Surrogate-model predictions for known or invented materials (not calculations)

| compound | theory | remark | Schottky barrier height for electrons [eV] |
|---|---|---|---|
| VIr3/α-Ga2O3(11-20) | ML-r2SCAN with HSE06 band edges | this method failed a lab check | 0.97 |
| PdSn/AlGaN2(10-10) | ML-r2SCAN with HSE06 band edges | this method failed a lab check | 2.14 |
| NbPt2 on GaP(110) | ML-r2SCAN with HSE06 band edges | this method failed a lab check | 1.24 |
| ScRu/β-Ga2O3(001) | ML-r2SCAN with HSE06 band edges | this method failed a lab check | -0.15 |
| ScNiGa2/Ge(001) | ML-r2SCAN with HSE06 band edges | this method failed a lab check | 0.32 |
| BeCu on InGaAs2(001) | ML-r2SCAN with HSE06 band edges | this method failed a lab check | -0.05 |
| YAs/GaN(10-10) | ML-r2SCAN with HSE06 band edges | this method failed a lab check | 1.06 |
| LaZn5/6H-SiC(000-1) | ML-r2SCAN with HSE06 band edges | this method failed a lab check | 2.10 |
| VIr/H-terminated diamond(001) | ML-r2SCAN with HSE06 band edges | this method failed a lab check | 4.60 |
| WIr3/InAs(001) | ML-r2SCAN with HSE06 band edges | this method failed a lab check | -0.31 |
| Ti3Pt/AlGaN2(000-1) | ML-r2SCAN with HSE06 band edges | this method failed a lab check | 1.53 |
| Sc5Si3/CdZnTe2(001) | ML-r2SCAN with HSE06 band edges | this method failed a lab check | 0.51 |
| LaZn5/AlGaN2(000-1) | ML-r2SCAN with HSE06 band edges | this method failed a lab check | 2.14 |
| MoAl5/InGaAs2(001) | ML-r2SCAN with HSE06 band edges | this method failed a lab check | -0.18 |
| ZrPd3/CdZnTe2(001) | ML-r2SCAN with HSE06 band edges | this method failed a lab check | 0.74 |
| V2H on AlGaAs2(001) | ML-r2SCAN with HSE06 band edges | this method failed a lab check | 0.87 |
| MoSi2/AlGaN2(0001) | ML-r2SCAN with HSE06 band edges | this method failed a lab check | 1.98 |
| EuSi2/GaSb(001) | ML-r2SCAN with HSE06 band edges | this method failed a lab check | 0.25 |
| Cu2As/AlGaN2(0001) | ML-r2SCAN with HSE06 band edges | this method failed a lab check | 1.59 |
| RhO2/InGaP2(001) | ML-r2SCAN with HSE06 band edges | this method failed a lab check | 1.07 |
| SrSi/AlN(000-1) | ML-r2SCAN with HSE06 band edges | this method failed a lab check | 3.10 |
| TaIr/InGaP2(001) | ML-r2SCAN with HSE06 band edges | this method failed a lab check | 0.72 |
| V2Ga5/c-BN(110) | ML-r2SCAN with HSE06 band edges | this method failed a lab check | 2.88 |
| Ag3Sn/4H-SiC(0001) | ML-r2SCAN with HSE06 band edges | this method failed a lab check | 1.40 |